# Learned estimates of DFT results for real and hypothetical materials (not first-principles results)

Na3PoF in Pm-3m, interstitial H; ML-r2SCAN+rVV10, against HSE06's band edges; depth of the defect's deepest level from the nearer band edge 0.90 eV